formula, functional, remark, p-type barrier height [eV]
"hexagonal Ti2AlC(0001)/SiC(100) (F-43m) contact, coincidence cell 2", ML-r²SCAN+rVV10 with HSE06 band edges, this method failed a lab check, 1.95
cubic TmAu(111)/trigonal Ag2BaS2(0001) contact, ML-r²SCAN+rVV10 with HSE06 band edges, this method failed a lab check; 4f levels left out, 1.97
β′-TaRu(101)/orthorhombic V2MoO8(010) contact, ML-r²SCAN+rVV10 with HSE06 band edges, this method failed a lab check, 2.08
cubic FeCo(110)/orthorhombic Si2N2O(100) contact, ML-r²SCAN+rVV10 with HSE06 band edges, this method failed a lab check, 2.57
Fm-3m Al(111) on P21/c As2S3(010), ML-r²SCAN+rVV10 with HSE06 band edges, this method failed a lab check, 1.54
Fm-3m Al(111) on P21/c Ba2TiO4(001), ML-r²SCAN+rVV10 with HSE06 band edges, this method failed a lab check, 3.81
Cmcm ZrSi2(010) on P-3m1 CaMg2Bi2(0001), ML-r²SCAN+rVV10 with HSE06 band edges, this method failed a lab check, -0.04
Im-3m W(111) on Pnnm RuAs2(010), ML-r²SCAN+rVV10 with HSE06 band edges, this method failed a lab check, 0.96
hexagonal MnSb(10-10)/chalcopyrite ZnSnSb2(100) contact, ML-r²SCAN+rVV10 with HSE06 band edges, this method failed a lab check, -0.03
tetragonal VNi3(112)/tetragonal Cs2HgO2(001) contact, ML-r²SCAN+rVV10 with HSE06 band edges, this method failed a lab check, 0.87
hexagonal Hf2S(0001)/cubic PbS(100) contact, ML-r²SCAN+rVV10 with HSE06 band edges, this method failed a lab check, 0.39
bcc Nb(100)/γ-Bi2MoO6(100) contact, ML-r²SCAN+rVV10 with HSE06 band edges, this method failed a lab check, 2.78
tetragonal ZrH2(101)/orthorhombic MgB4(100) contact, ML-r²SCAN+rVV10 with HSE06 band edges, this method failed a lab check, -0.24
"orthorhombic Y3Ge5(011)/cubic BaO(100) contact, coincidence cell 2", ML-r²SCAN+rVV10 with HSE06 band edges, this method failed a lab check, 2.74
monoclinic HfTe3(001)/tetragonal AlInP2(001) [zincblende (100)] contact, ML-r²SCAN+rVV10 with HSE06 band edges, this method failed a lab check, 0.19
tetragonal TaTe4(100)/orthorhombic AlGaN2(010) [wurtzite (10-10)] contact, ML-r²SCAN+rVV10 with HSE06 band edges, this method failed a lab check, 1.95
hexagonal Mo2GaC(0001)/hexagonal Sc2O2S(0001) contact, ML-r²SCAN+rVV10 with HSE06 band edges, this method failed a lab check, 2.32
cubic HoTl(110)/cubic FeSi(100) contact, ML-r²SCAN+rVV10 with HSE06 band edges, this method failed a lab check; 4f levels left out, 0.64
orthorhombic Nb2B3(010)/tetragonal SnO(001) contact, ML-r²SCAN+rVV10 with HSE06 band edges, this method failed a lab check, 0.32
hexagonal TaSi2(0001)/rhombohedral BaGeF6(11-20) contact, ML-r²SCAN+rVV10 with HSE06 band edges, this method failed a lab check, 7.10
cubic ScPt3(111)/orthorhombic LaInO3(110) contact, ML-r²SCAN+rVV10 with HSE06 band edges, this method failed a lab check, 2.62
hexagonal Hf(0001)/half-Heusler NbFeSb(110) contact, ML-r²SCAN+rVV10 with HSE06 band edges, this method failed a lab check, 0.80
hexagonal LaGa2(0001)/fergusonite GdNbO4(22-1) contact, ML-r²SCAN+rVV10 with HSE06 band edges, this method failed a lab check; 4f levels left out, 4.57
P63/mmc Cr2AlC(0001) on Pnma SrCaGe(100), ML-r²SCAN+rVV10 with HSE06 band edges, this method failed a lab check, 0.56
rhombohedral Ni3Se2(10-11)/tetragonal BaHfN2(001) contact, ML-r²SCAN+rVV10 with HSE06 band edges, this method failed a lab check, 0.57
I41/amd Sn(101) on F-43m AlP(110), ML-r²SCAN+rVV10 with HSE06 band edges, this method failed a lab check, 1.41
marcasite-type NiSb2(010)/cubic NaCl(100) contact, ML-r²SCAN+rVV10 with HSE06 band edges, this method failed a lab check, 3.04
hexagonal WB2(0001)/monoclinic ZrO2(110) contact, ML-r²SCAN+rVV10 with HSE06 band edges, this method failed a lab check, 4.03
P63/mcm Sc5Ge3(0001) on Fm-3m KH(100), ML-r²SCAN+rVV10 with HSE06 band edges, this method failed a lab check, 3.80
monoclinic Pt5Se4(001)/orthorhombic BaCl2(001) contact, ML-r²SCAN+rVV10 with HSE06 band edges, this method failed a lab check, 2.73
Pm-3m ZrIr3(110) on C2/c GdNbO4(010), ML-r²SCAN+rVV10 with HSE06 band edges, this method failed a lab check; 4f levels left out, 4.18
I4/mcm Ni2B(101) on P3121 Te(10-10), ML-r²SCAN+rVV10 with HSE06 band edges, this method failed a lab check, 0.11